ML estimates for known or invented materials (not calculations).

[ML-r2SCAN+rVV10 with HSE06 band edges] orthorhombic silver(III) oxide (010)/tetragonal Si3Ge(112) [diamond structure (110)] interface: VBM of Ag2O3 relative to Si3Ge = -1.30 eV
[ML-r2SCAN+rVV10 with HSE06 band edges] I41/amd ZrSiO4(100) on Pnma Ca2Si(100): VBM of ZrSiO4 relative to Ca2Si = -5.41 eV
[ML-r2SCAN+rVV10 with HSE06 band edges] Fm-3m K2Te(110) on P-4m2 HgCdTe2(001) [zincblende (100)]: VBM of K2Te relative to HgCdTe2 = -0.65 eV
[ML-r2SCAN+rVV10 with HSE06 band edges] cubic hafnium oxide (111)/tetragonal barium hydride iodide (001) interface: VBM of HfO2 relative to BaHI = -1.68 eV
[ML-r2SCAN+rVV10 with HSE06 band edges] P42/mnm FeF2(001) on F-43m GaN(100), fit 2: VBM of FeF2 relative to GaN = 0.42 eV
[ML-r2SCAN+rVV10 with HSE06 band edges] c-BN(110)/rhombohedral La2GeI2(0001) interface, fit 2: VBM of BN relative to La2GeI2 = -2.69 eV
[ML-r2SCAN+rVV10 with HSE06 band edges] fluorite thorium dioxide (111)/hexagonal molybdenum disulfide (0001) interface: VBM of ThO2 relative to MoS2 = -1.25 eV
[ML-r2SCAN+rVV10 with HSE06 band edges] cubic barium selenide (100)/rhombohedral MgB9N(10-11) interface: VBM of BaSe relative to MgB9N = -0.94 eV
[ML-r2SCAN+rVV10 with HSE06 band edges] tetragonal yttrium phosphate (100)/fluorite-type mercuric fluoride (110) interface: VBM of YPO4 relative to HgF2 = 0.67 eV
[ML-r2SCAN+rVV10 with HSE06 band edges] cubic lead sulfide (110)/tetragonal Si3Ge(210) [diamond structure (310)] interface: VBM of PbS relative to Si3Ge = -0.27 eV
[ML-r2SCAN+rVV10 with HSE06 band edges] cubic cadmium telluride (111)A/cubic silicon(111) interface: VBM of CdTe relative to Si = -0.53 eV
[ML-r2SCAN+rVV10 with HSE06 band edges] tetragonal NaMgAs(101)/hexagonal molybdenum diselenide (0001) interface: VBM of NaMgAs relative to MoSe2 = 0.88 eV